Estimated by a model fitted to DFT

At the ML-predicted HSE06 level, substitutional Al on the Ga site paired with substitutional Mo on the Ga site at nearest-neighbour distance in zinc-blende GaAs [F-43m] shows a binding energy (attraction positive) for Al_Ga(0) + Mo_Ga(-1) → Al_Ga–Mo_Ga(-1) of 0.03 eV.